Predictions of a model fitted to DFT for real and hypothetical materials:

## WB₂/6H-SiC(0001)
ML-r²SCAN with HSE06 band edges results
remark: this method failed a lab check
electron Schottky barrier: 0.69 eV

## amorphous Ta61Ba21Sn18 oxide
ML-r²SCAN+rVV10 results
remark: a learned potential made the glass
energy of formation: -2.93 eV/atom

## Zr3Ti on amorphous SiO2
ML-r²SCAN results
remark: a learned potential made the glass; this method failed a lab check
effective metal work function: 3.66 eV

## AgTa0.25Nb0.75O3/SrSnO3 on PrScO3(001)
an ML model of a dielectric-dependent hybrid+SOC results
remark: this method failed a lab check
VBO (AgTa₀.₂₅Nb₀.₇₅O₃ − SrSnO₃): 1.33 eV